# Values estimated by a neural network (not simulated directly)

With ML-r²SCAN, we obtain for a-W–Rh–La (52 at.% W, 36 at.% Rh and 12 at.% La) (remark: a learned potential made the glass; the modulus is about 15% above a fully relaxed glass's) a Young's modulus of 121 GPa.